Task: estimate the ML-r2SCAN+U and HSE06 result for monoclinic Al6GaCu7O14 (Pm).
Answer: ε(0) 8.8